A fitted model's guesses for materials that may not exist:

interface of Sr$_{0.5}$Ca$_{0.5}$HfO$_3$ with PbTiO$_3$, strained to PrScO$_3$ (001) by an ML model of a dielectric-dependent hybrid with spin–orbit coupling (remark: this method failed a lab check) → valence-band offset (Sr$_{0.5}$Ca$_{0.5}$HfO$_3$ minus PbTiO$_3$) -1.60 eV
YSc0.5Al0.5O3/BiSc0.75Al0.25O3 interface, (001) orientation, at the in-plane lattice constant of PrScO3 by an ML model of a dielectric-dependent hybrid with spin–orbit coupling (remark: this method failed a lab check) → valence-band offset (YAl$_{0.5}$Sc$_{0.5}$O$_3$ minus BiAl$_{0.25}$Sc$_{0.75}$O$_3$) -0.95 eV
interface of β-Al$_{0.75}$In$_{0.25}$GaO$_3$ with β-Al$_{1.25}$In$_{0.5}$Ga$_{0.25}$O$_3$, strained to β-In$_{0.25}$Ga$_{1.75}$O$_3$ (010) by an ML model of a dielectric-dependent hybrid with spin–orbit coupling (remark: this method failed a lab check) → valence-band offset (β-Al$_{0.75}$In$_{0.25}$GaO$_3$ minus β-Al$_{1.25}$In$_{0.5}$Ga$_{0.25}$O$_3$) 0.18 eV
interface of AgTa$_{0.75}$Sb$_{0.25}$O$_3$ with SrTiO$_3$, strained to SrTiO$_3$ (001) by an ML model of a dielectric-dependent hybrid with spin–orbit coupling (remark: this method failed a lab check) → valence-band offset (AgTa$_{0.75}$Sb$_{0.25}$O$_3$ minus SrTiO$_3$) 0.16 eV
interface of SrZr$_{0.5}$Sn$_{0.5}$O$_3$ with BiSc$_{0.25}$Lu$_{0.75}$O$_3$, strained to LaScO$_3$ (001) by an ML model of a dielectric-dependent hybrid with spin–orbit coupling (remark: this method failed a lab check) → valence-band offset (SrZr$_{0.5}$Sn$_{0.5}$O$_3$ minus BiSc$_{0.25}$Lu$_{0.75}$O$_3$) -1.56 eV
interface of β-(Al$_{0.75}$Ga$_{0.25}$)$_2$O$_3$ with β-AlIn$_{0.25}$Ga$_{0.75}$O$_3$, strained to β-Ga$_2$O$_3$ (010) by an ML model of a dielectric-dependent hybrid with spin–orbit coupling (remark: this method failed a lab check) → valence-band offset (β-Al$_{1.5}$Ga$_{0.5}$O$_3$ minus β-AlIn$_{0.25}$Ga$_{0.75}$O$_3$) -0.04 eV
interface of LaYO$_3$ with SrZrO$_3$, strained to SrTiO$_3$ (001) by an ML model of a dielectric-dependent hybrid with spin–orbit coupling (remark: this method failed a lab check) → valence-band offset (LaYO$_3$ minus SrZrO$_3$) 0.50 eV
interface of SrHfO$_3$ with BaSn$_{0.25}$Ti$_{0.75}$O$_3$, strained to SrTiO$_3$ (001) by an ML model of a dielectric-dependent hybrid with spin–orbit coupling (remark: this method failed a lab check) → valence-band offset (SrHfO$_3$ minus BaSn$_{0.25}$Ti$_{0.75}$O$_3$) -0.45 eV